Estimates, from a fitted model

Each compound, then its ML-estimated thermal conductivity [W/(m K)]
V2PdS6 | 12.6
Cd0.35Mn0.65Se | 2.18
Ag3SnSb7 | 7.7
ordered BeSi0.25Ge0.75P2 | 32.7
Sr4ZrP4 | 1.73
NaSr4Ni2Br5S4 | 1.09
Ho9Lu2Ta3SO23 | 1.21
ordered Mg2Si0.25Sn0.75 | 3.84